Task: estimate the ML-r2SCAN meta-GGA result for Sr2RhSe3F [Pnma].
Answer: total (electronic + ionic) dielectric constant 15.7

Task: estimate the ML-r2SCAN meta-GGA result for Rb2HfSi3O9 [P6_3/m].
Answer: total (electronic + ionic) dielectric constant 7.6

Q: What does ML-r2SCAN meta-GGA give for magnesium beryllium sulfide (Mg3BeS4) [I-42m]?
A: The total (electronic + ionic) dielectric constant is 6.7.

Task: estimate the ML-r2SCAN meta-GGA result for lutetium tin oxide (Lu2Sn2O7) [C2/m].
Answer: total (electronic + ionic) dielectric constant 10.3

Task: estimate the ML-r²SCAN and r²SCAN+rVV10 result for BaSr2Ge3S9 [P-1].
Answer: total (electronic + ionic) dielectric constant 11.6

Q: What does ML-r²SCAN+U+rVV10 and HSE06 give for strontium calcium nitride (Sr3Ca9N8) [R-3]?
A: The total (electronic + ionic) dielectric constant is 16.9.

Task: estimate the ML-r²SCAN and r²SCAN+rVV10 result for CsLi4Ga2I8Br3 [P2].
Answer: total (electronic + ionic) dielectric constant 6.19

Q: What does ML-r²SCAN and PBEsol+U give for silver magnesium lead sulfide (Ag2MgPbS4) [Pmn2_1]?
A: The total (electronic + ionic) dielectric constant is 11.7.

Q: What does ML-r2SCAN meta-GGA give for RbLaCrWO8 [Cmc2_1]?
A: The total (electronic + ionic) dielectric constant is 9.1.

Q: What does ML-r²SCAN and HSE06 give for ScCuB5O10 [Ibam]?
A: The total (electronic + ionic) dielectric constant is 7.0.

Q: What does ML-r2SCAN meta-GGA give for calcium titanium nitride (CaTiN2) [Pnma]?
A: The total (electronic + ionic) dielectric constant is 34.0.

Q: What does ML-r²SCAN+U and HSE06 give for GeVSbO6 [P4_2nm]?
A: The total (electronic + ionic) dielectric constant is 12.7.